Surrogate-model predictions

At the surrogate HSE06 hybrid DFT level, W on Hf's site next to W on Hf's site in monoclinic HfO2 (P21/c) (remark: shallow levels aren't counted) shows a (−1/−2) charge transition level below the CBM of 0.64 eV.
At the estimated HSE06 hybrid DFT level, a defect pair of Si at the O position and interstitial Cr (Si(O)–Cr(i)) in A-La2O3 (remark: shallow levels aren't counted) shows a (+2/+1) charge transition level above the VBM of 2.95 eV.